Zr8As7Ge2 in P-3m1
functional: ML-r²SCAN
ΔHf: -1.14 eV per atom